Estimates, from a fitted model

# ML-estimated thermal conductivity [W m⁻¹ K⁻¹]; ML-estimated Debye temperature θ_D [kelvin]
Mg0.8Hg0.2Te 1.4 172
Nb2Ni3Se8 2.4 224
HoYTe3 1.0 195
Nb4Ni4Si5.6Ge1.4 9 490
MgIn3SnSbP4 3.3 279
KSrF3 3.2 336
Na2Ga2As1.5Bi1.5 2.1 182
Cd0.03Zn0.97Te 7.5 223
orthorhombic Na2CdBr4 [Pbam] 0.68 166
Sc2Ir2O7 6.7 448
ZnSiP1.51As0.49 12 427
PrSbSe2O 1.4 213
Sr3Y4Sc2Te12 1.0 200
Cd0.9Zn0.1In2Se4 2.0 188
RbY5Te2S6 1.7 246
ZnCr2Al0.1Se3.9 2.9 277